Surrogate-model predictions for materials that may not exist (not simulated directly)

According to ML-r²SCAN+rVV10, ML HfSe₂ contacted by Ru(0001) has a rigid work of separation of 1.37 J m-2.
At the ML model of an optimally tuned hybrid level, MoCaON₂ in P1 shows an estimated VBM–CBM gap of 1.65 eV.
According to ML-r²SCAN+rVV10, amorphous As9Sb91 (remark: a learned potential made the glass) has a density of 6.03 g cm⁻³.
According to ML-r²SCAN, a (112̄)-oriented surface of C₂₀H₁₅NS in P2₁ has an ionization potential (IP) of 5.13 eV.